# Values estimated by a neural network (not simulated directly)

At the ML-r2SCAN meta-GGA level, LiLa3Mg2Ag3As6 (space group P1) shows a shear elastic modulus of 33.7 GPa.